Rough figures, taken from calculations and perturbed at random.

Density functional theory with approximate r²SCAN puts the segregation energy (from the interior of Si) for Cl as an interstitial at the interface of Ge on Si(110) (0.8×10¹⁴ per cm²) (remark: another sort of site lies lower) at -0.31 eV.
In this work, the electron barrier for HfGe$_2$ on α-Ga$_2$O$_3$(0001) (remark: this method failed its lab check) at the approximate r2SCAN with HSE06 band edges level is 0.34 eV.
In this work, the electron barrier for monolayer ZrS2 on As(01-12) (remark: this method failed a lab check: a barrier's change between two contacts, against spectra) at the approximate r2SCAN+rVV10 with HSE06 band edges level is about 0.5 eV.
As for R-3m Ba$_3$Nb$_2$O$_8$(0001) grown on R-3m Tl$_2$O(0001), the valence offset (film less substrate) with approximate r2SCAN+rVV10 with HSE06 band edges comes out at about -0.79 eV.
If you need the electron barrier from the first layer into the second for a GaP/Al$_{0.875}$In$_{0.125}$P heterostructure on GaP(110), approximate HSE06 + spin-orbit coupling gives -0.5 eV.
Approximate HSE06 puts the transition level above valence band (-1/-2) for the N-Sr pair (N$_{\mathrm{O}}$–Sr$_{\mathrm{La}}$) in rhombohedral perovskite lanthanum aluminum oxide at 2.4 eV.
Method: approximate r²SCAN; property: transition level above valence band (0/-1); structure: the Al-Zn pair (Al$_{\mathrm{Ga}}$–Zn$_{\mathrm{Ga}}$) in beta-gallia (C2/m); value: about 0.3 eV.
Applied to P4/nmm NdOBr(001) grown on F-43m TiPtGe(110) (remark: 4f levels left out), approximate r2SCAN+rVV10 with HSE06 band edges gives the valence offset (film less substrate) as about -3.64 eV.
For Na interstitial migration in gallium(III) antimonide (singly positive), the approximate r²SCAN migration barrier (in all three dimensions) is 0.74 eV.
In the approximate r²SCAN description of V$_{\mathrm{Mo}}$-mediated Zr$_{\mathrm{Mo}}$ diffusion in molybdenum, the top of the highest hop in which the guest moves is 0.9 eV.
Our approximate r²SCAN estimate of the transition level above valence band (+1/0) for La incorporated on the Zr sublattice in monoclinic zirconium oxide (P2$_1$/c) (remark: the host may rearrange around La_Zr(+1)) is -0.4 eV.
The approximate r²SCAN data give the vacancy formation energy for Mn migration by the vacancy mechanism in Ag (Fm-3m, fcc, on Ag's site, paired with a vacancy of Ag) as 1.10 eV.
Based on approximate r²SCAN, the segregation energy per defect for a Σ17(410) Cu GB (variant 2) with S_i in both voids 1 and 3 is estimated at about -1.14 eV.
For the valence offset (film less substrate) for R-3m BaNiF6(11-20) on P63/mmc Sc2O2S(0001), the approximate r2SCAN+rVV10 with HSE06 band edges value is -3.9 eV.
Our approximate r²SCAN estimate of the transition level above valence band (0/-2) for the F-Y pair (F$_{\mathrm{O}}$–Y$_{\mathrm{Ge}}$) in alpha-quartz germanium oxide (P3$_1$21) is about 4.4 eV.
